Learned estimates of DFT results (not first-principles results)

aureolin (K3Co(NO2)6) by ML-hybrid DFT (HSE06) => estimated band gap 4.32 eV
Ag3Cr2O8 in #64 by ML-hybrid DFT (HSE06) => estimated band gap 0.04 eV
Sr3La3Ta2V4N9O9 in #1 by ML-hybrid DFT (HSE06) => estimated band gap 2.09 eV
K7SrY2B15O30 in #155 by ML-hybrid DFT (HSE06) => estimated band gap 6.12 eV